Task: estimate the ML-r2SCAN with HSE06 band edges result for a sodium dopant on a barium site (Na_Ba) in Ba5Al6O14 [Cmc21] (in the growth limit that most favours this defect) (remark: further charges may be stable).
Answer: defect formation enthalpy with the Fermi energy at midgap 0.27 eV